{"formula": "Li₂Y₂In₅Ni₁₀Pd", "sg": "Amm2, No. 38", "xc": "ML-DFT (r2SCAN)", "reflectivity at the dip wavelength [%]": 43}
{"formula": "Zr₂NbIr", "sg": "P4/mmm, No. 123", "xc": "ML-DFT (r2SCAN)", "reflectivity at the dip wavelength [%]": 49}
{"formula": "YSn", "sg": "Cmcm", "xc": "ML-DFT (r2SCAN)", "reflectivity at the dip wavelength [%]": 40}
{"formula": "Cu₁₀GePd₂Au₆", "sg": "P4/mmm, No. 123", "xc": "ML-DFT (r2SCAN)", "reflectivity at the dip wavelength [%]": 53}
{"formula": "Co4Au3Ga", "sg": "Immm", "xc": "ML-DFT (r2SCAN)", "reflectivity at the dip wavelength [%]": 52}
{"formula": "PdAsS", "sg": "Pca2₁, No. 29", "xc": "ML-DFT (r2SCAN)", "reflectivity at the dip wavelength [%]": 41}
{"formula": "La₃Zn₂Pd₂Si₄", "sg": "Immm, No. 71", "xc": "ML-DFT (r2SCAN)", "reflectivity at the dip wavelength [%]": 44}
{"formula": "Y4AlSb3", "sg": "Pmm2", "xc": "ML-DFT (r2SCAN)", "reflectivity at the dip wavelength [%]": 36}